Learned estimates of DFT results for real and hypothetical materials (not simulated directly).

Calculations on Rh(001) on N-ended TaN(10−12) (tungsten carbide structure) with ML-r2SCAN+rVV10 (remark: this method failed a lab check) yield an interface separation energy of 3.14 J/m^2.
With ML-r2SCAN+rVV10, we obtain for Ir(001) on a PdSi(011) substrate (remark: this method failed a lab check) an interface separation energy of 4.44 J/m^2.
With ML-r2SCAN+rVV10, we obtain for Co(0001) on a polar orthorhombic hafnia-type HfO2(100) substrate (remark: this method failed a lab check) an interface separation energy of 1.45 J/m^2.
With ML-r2SCAN+rVV10, we obtain for Cd(0001) on a KBr(001) substrate (remark: this method failed a lab check) an interface separation energy of 0.29 J/m^2.
Calculations on Ag(111) on a MgCO3(10−14) substrate with ML-r2SCAN+rVV10 (remark: this method failed a lab check) yield an interface separation energy of 0.44 J/m^2.
Calculations on Zn(0001) on a 4H-type SiC(10−10) substrate with ML-r2SCAN+rVV10 (remark: this method failed a lab check) yield an interface separation energy of 2.13 J/m^2.
Calculations on Ba(110) on a LaAlO3(10−10) substrate with ML-r2SCAN+rVV10 (remark: this method failed a lab check) yield an interface separation energy of 1.06 J/m^2.
Calculations on Os(0001) on a NaF(001) substrate with ML-r2SCAN+rVV10 (remark: this method failed a lab check) yield an interface separation energy of 0.42 J/m^2.
With ML-r2SCAN+rVV10, we obtain for W(110) on a ReB2(11−20) substrate (remark: this method failed a lab check) an interface separation energy of 5.91 J/m^2.
With ML-r2SCAN+rVV10, we obtain for Fe(110) on ZrSiO4(101) (zircon structure) (remark: this method failed a lab check) an interface separation energy of 1.59 J/m^2.
With ML-r2SCAN+rVV10, we obtain for Mo(110) on a LiGaO2(010) substrate (remark: this method failed a lab check) an interface separation energy of 2.11 J/m^2.
With ML-r2SCAN+rVV10, we obtain for Pt3Sn(111) on a Si-terminated Mo3Si(110) substrate (remark: this method failed a lab check) an interface separation energy of 3.40 J/m^2.
Calculations on Cu3Au(111) on W2C(101) (ζ-Fe2N structure) with ML-r2SCAN+rVV10 (remark: this method failed a lab check) yield an interface separation energy of 3.22 J/m^2.
With ML-r2SCAN+rVV10, we obtain for RuAl(110) on a β-silicon nitride-type Si3N4(10−10) substrate (remark: this method failed a lab check) an interface separation energy of 2.69 J/m^2.
Calculations on Re(0001) on a TiC(001) substrate with ML-r2SCAN+rVV10 (remark: this method failed a lab check) yield an interface separation energy of 3.80 J/m^2.
With ML-r2SCAN+rVV10, we obtain for Pb(111) on CaTiO3(100) (orthorhombic perovskite structure) (remark: this method failed a lab check) an interface separation energy of 0.48 J/m^2.